ML-r2SCAN gives Ag<sub>6</sub>RhF<sub>8</sub> (R-3m) a predicted band gap with SOC of 0.02 eV.